Properties predicted by machine learning for real and hypothetical materials (not first-principles results).

Task: estimate the ML-DFT-r2SCAN result for HfMoO4 (P-4m2).
Answer: rigidity modulus 110 GPa

Task: estimate the ML-DFT-r2SCAN result for Zr5Ti6In3Pt3C4 (#6).
Answer: predicted band gap 0.00 eV

Q: What does ML-r2SCAN+rVV10 give for C15H17NO2S (#2)?
A: The average electron effective mass is 6.8 m₀.

Task: estimate the ML-r2SCAN with HSE06 band edges result for CuSe2/H-terminated diamond (110) (remark: this method failed a lab check).
Answer: n-type SBH 4.91 eV